Surrogate-model predictions

{"compound": "P63/mcm Ti5Si3(10-10) on Im-3m Mo(110)", "method": "ML-predicted r²SCAN+rVV10", "work of separation W_sep [J m⁻²]": 4.81}
{"compound": "hcp Er(10-11) with an α-V3S(110) overlayer", "method": "ML-predicted r²SCAN+rVV10", "work of separation W_sep [J m⁻²]": 2.62}
{"compound": "spinel Co3O4(100) with a cubic YPd3(100) overlayer", "method": "ML-predicted r²SCAN+rVV10", "remark": "this method failed a lab check: work of separation", "work of separation W_sep [J m⁻²]": 4.44}
{"compound": "cubic Nb3Sn(110) with a cubic ScB12(110) overlayer", "method": "ML-predicted r²SCAN+rVV10", "work of separation W_sep [J m⁻²]": 5.94}
{"compound": "hexagonal BaAg5(11-21) with a cubic ScPt3(111) overlayer", "method": "ML-predicted r²SCAN+rVV10", "work of separation W_sep [J m⁻²]": 2.4}
{"compound": "rhombohedral CuRhO2(01-12) with a fcc Pd(110) overlayer", "method": "ML-predicted r²SCAN+rVV10", "remark": "this method failed a lab check: work of separation", "work of separation W_sep [J m⁻²]": 2.16}
{"compound": "orthorhombic Cd2GeAs4(001) with a fcc Rh(100) overlayer", "method": "ML-predicted r²SCAN+rVV10", "remark": "this method failed a lab check: work of separation", "work of separation W_sep [J m⁻²]": 2.72}
{"compound": "Fm-3m NdTe(100) on P63mc GaN(10-10)", "method": "ML-predicted r²SCAN+rVV10", "remark": "this method failed a lab check: work of separation", "work of separation W_sep [J m⁻²]": 1.38}
{"compound": "Mg(0001) on a Pd2Si(10−11) substrate", "method": "ML-predicted r²SCAN+rVV10", "remark": "this method has passed no lab check, and failed one on pairs that react", "work of separation W_sep [J m⁻²]": 2.37}
{"compound": "cubic LaRh2(110) with an antifluorite Ir2P(110) overlayer", "method": "ML-predicted r²SCAN+rVV10", "work of separation W_sep [J m⁻²]": 3.77}
{"compound": "hexagonal LiO(10-12) with a cubic Pd3Sn(100) overlayer", "method": "ML-predicted r²SCAN+rVV10", "remark": "this method failed a lab check: work of separation", "work of separation W_sep [J m⁻²]": 1.54}
{"compound": "orthorhombic CaBr2(100) with a cubic ScAuSn(110) overlayer", "method": "ML-predicted r²SCAN+rVV10", "work of separation W_sep [J m⁻²]": 0.63}
{"compound": "orthorhombic PdGe(111) with a rhombohedral NiS(02-21) overlayer", "method": "ML-predicted r²SCAN+rVV10", "work of separation W_sep [J m⁻²]": 1.63}
{"compound": "cubic NbO(100) with a CrB-type TaB(001) overlayer", "method": "ML-predicted r²SCAN+rVV10", "work of separation W_sep [J m⁻²]": 4.23}
{"compound": "Pnma TiSi(210) on P63mc CdS(11-20)", "method": "ML-predicted r²SCAN+rVV10", "remark": "this method failed a lab check: work of separation", "work of separation W_sep [J m⁻²]": 1.1}
{"compound": "orthorhombic YSi(001) with a hexagonal ScTe(10-10) overlayer", "method": "ML-predicted r²SCAN+rVV10", "work of separation W_sep [J m⁻²]": 0.72}